1. Cr(110)/Sr-terminated orthorhombic perovskite-structured SrZrO3(101) interface: ML-r²SCAN+rVV10 (remark: this method failed a lab check) work of separation 1.30 J/m²
2. film of I41md TaAs(103) on I4/mmm Ba2SnO4(001): ML-r²SCAN+rVV10 with HSE06 band edges (remark: this method failed a lab check) electron barrier 1.54 eV
3. SrMgP3O2N5 (P1, No. 1), (011) surface plane, from the bulk band edges: ML-HSE06 ionization potential 5.91 eV
4. Fe5AlB4 (Pmmm, No. 47): ML-r2SCAN shear modulus 147 GPa
5. amorphous BaO on Ge: ML-r²SCAN with hybrid band edges (remark: a learned potential made the glass; this method failed a lab check) electron barrier 1.59 eV
6. Be/ZrO2 gate stack, with 7 interfacial O atoms per nm²: ML-r2SCAN (remark: a learned potential made the glass; this method failed a lab check) effective work function 3.64 eV
7. Ba2OsN4 (P21/m), (121) surface: ML-r2SCAN surface energy 0.47 J/m2
8. CrSnO4 (C2/m, No. 12): ML-HSE06 electronic permittivity 5.83
9. Ge0.52In0.48 glass: ML-r2SCAN (remark: a learned potential made the glass) static dielectric constant 26.4
10. CdTe/Cd0.5Mg0.5Te on Zn0.625Cd0.375Se(001): ML-HSE06 + SOC (remark: this method failed a lab check) hole barrier from the first layer into the second 0.38 eV
11. Y in Pt at 700 K: ML-r2SCAN free energy of segregation to grain boundaries -0.70 eV
12. film of Fm-3m YSb(100) on F-43m AlP(110): ML-r²SCAN+rVV10 with HSE06 band edges (remark: this method failed a lab check) electron barrier 0.66 eV
13. La5Ru2Pt (I4/mcm, No. 140): ML-r2SCAN shear modulus 11.4 GPa
14. hafnium gallium oxynitride glass (Ga/(Hf+Ga) = 0.4, N/(N+O) = 0.35): ML-r2SCAN (remark: a learned potential made the glass) static dielectric constant 19.1
15. Ga0.125Al0.875N/In0.125Al0.8125Ga0.0625N heterojunction, coherently strained to (10−10)-oriented GaN: ML-HSE06 + SOC (remark: this method failed a lab check) hole barrier from the first layer into the second -0.12 eV
16. Ir2HfSn (P63/mmc, No. 194): ML-r2SCAN bulk modulus 208 GPa
17. Ta2V2C3 (R-3m, No. 166), (0001) surface plane: ML-r2SCAN surface energy 2.43 J/m2
18. Pd9Zn10 (Immm, No. 71), (100) surface plane: an ML model of the study of adsorption in HSE06 (starting from r²SCAN's structures) adsorption energy of S by HSE06 -1.03 eV
19. PrTeAt (Pmmn, No. 59), Cu interstitial: an ML model of the study of a defect (r²SCAN+rVV10, against HSE06's band edges) (remark: further charges may be stable) defect's formation energy in mid-gap, under the growth that favours it 0.61 eV
20. Fe4Rh2O9 (P-3c1): ML-r2SCAN estimated band gap 0.81 eV
21. KC4 (Immm, No. 71): ML-r2SCAN (remark: without LO-TO splitting) highest zone-center phonon 1704 cm-1
22. La5Pt2Sc (I4/mcm, No. 140): ML-r2SCAN plasma frequency 2.14 eV
23. Se0.66Ge0.24Sb0.1 glass: ML-HSE06 (remark: a learned potential made the glass) estimated gap without tail states 2.26 eV
24. Ag2CuTaS4 (Pmn21, No. 31), Ag-on-Ta antisite: ML-r²SCAN+rVV10 with HSE06 band edges (remark: further charges may be stable) transition level above valence band (0/-1) 0.68 eV